Values estimated by a neural network for possibly hypothetical materials (not first-principles results)

We ran ML-r2SCAN on the (221) WAu₃ surface (Fm3̄m, #225) and found that its E_vac − EF is 4.98 eV.

When the interface between Pb(111) and Al-terminated Ti₃AlC₂(0001) is calculated with ML-r2SCAN+rVV10 (remark: this method failed a lab check), the interfacial work of separation is 1.28 J/m2.